Wherever a method is named below, the value is a machine-learned estimate of what it would give, not a calculation or measurement. Some random noise has been added.

In surrogate HSE06, the pair binding energy (neutral charge states, negative if unbound) associated with the 1NN complex of one Pd atom in place of a host Ge atom with an extra W atom between lattice sites in Ge is 1.9 eV.
Going by surrogate HSE06, the pair dissociation energy (energy needed to split the neutral pair into isolated neutral defects) for the O interstitial and Cd substituting for Ge on neighbouring sites in SiGe, ordered as zinc blende (the real alloy is random) should be 0.9 eV.
For Ge with Nb on a host lattice site sitting right next to Hf occupying one Ge site (remark: all defects neutral), surrogate HSE06 gives the defect-defect binding energy as about 2.2 eV.
For Ge with substitutional P on the Ge site sitting right next to Cu at a site normally held by Ge, surrogate HSE06 gives the defect-pair binding energy (all species neutral, positive for attraction) as 1.3 eV.
The defect binding energy (pair and separate parts all uncharged, positive means bound) for a single Bi atom replacing Ge and C at an interstitial site on neighbouring sites in SiGe, ordered as zinc blende (the real alloy is random), according to surrogate HSE06, is 1.1 eV.
The binding energy (cost of moving the two defects far apart, all species neutral) obtained with surrogate HSE06 for a single Ga atom replacing Si next to Au at an interstitial site in silicon is about 0.7 eV.
The surrogate HSE06 functional places the neutral binding energy (referenced to the two isolated neutral defects, positive if pairing is favoured) for the La-on-Ge substitution and Be occupying one Si site side by side in SiGe (F-43m) at 2.0 eV.
Density functional theory with surrogate HSE06 puts the pair stabilization energy (energy saved by combining two neutral defects into a neutral complex) for a complex of Ba occupying one Si site and Sc at an interstitial site at nearest-neighbour separation in SiGe, ordered as zinc blende (the real alloy is random) at 3.0 eV.
Density functional theory with surrogate HSE06 puts the defect-defect binding energy for substitutional Li next to a single As atom replacing Ge in Ge (Fd-3m) (remark: all defects neutral) at 1.9 eV.
The association energy (energy released on pairing, with all species neutral) that surrogate HSE06 assigns to the first-neighbour pair formed by a single W atom replacing Ge and Zn on a host lattice site in germanium is about 0.2 eV.
Note on the Mn-on-Ge substitution in the first coordination shell of the Zr_Ge substitutional defect in SiGe: neutral complex binding energy with surrogate HSE06 is 1.1 eV.
Turning to a complex of one vacancy and two Se on adjoining lattice sites in silicon (remark: all defects neutral), the surrogate HSE06 overall binding energy amounts to 5.9 eV.
When a dopant-vacancy complex of composition As4V in silicon with the O_i defect attached (remark: all defects neutral) is treated with surrogate HSE06, the interstitial-to-cluster binding energy is 0.9 eV.
In the case of the nearest-neighbour pair of the Ta-on-Ge substitution and Sn at a site normally held by Si in SiGe (F-43m), the pair stabilization energy (energy saved by combining two neutral defects into a neutral complex) from surrogate HSE06 is 1.0 eV.
System: the 1NN complex of Na at an interstitial site with one Na atom in an interstitial position in silicon (remark: all defects neutral); functional: surrogate HSE06; defect-defect binding energy: about 0.7 eV.
Density functional theory with surrogate HSE06 puts the neutral complex binding energy for SiGe, ordered as zinc blende (the real alloy is random) with W substituting for Ge sitting right next to substitutional Ba on the Ge site at about 0.9 eV.
In surrogate HSE06, the total binding energy (energy released on assembling the neutral cluster from isolated neutral defects) associated with a vacancy with one In and two Al on neighbouring lattice sites in germanium is about 2.2 eV.
Method: surrogate HSE06; property: pair binding energy (neutral charge states, negative if unbound); structure: a defect pair in SiGe, ordered as zinc blende (the real alloy is random) with O on the Ge sublattice next to Se on the Si sublattice; value: about 2.0 eV.
